Surrogate-model predictions

{"compound": "monoclinic CoGe(110) on a hexagonal MoC(101̄1) substrate", "method": "ML-estimated r2SCAN+rVV10", "ideal work of separation [J/m^2]": 3.5}
{"compound": "rhombohedral PdCoO₂(011̄2) on a tetragonal V₈N(110) substrate", "method": "ML-estimated r2SCAN+rVV10", "ideal work of separation [J/m^2]": 4.4}
{"compound": "tetragonal CoPt(001) on a monoclinic HfTe₃(001) substrate", "method": "ML-estimated r2SCAN+rVV10", "ideal work of separation [J/m^2]": 1.9}
{"compound": "tetragonal Fe₂B(211) on a hexagonal NiAs(101̄0) substrate", "method": "ML-estimated r2SCAN+rVV10", "ideal work of separation [J/m^2]": 2.4}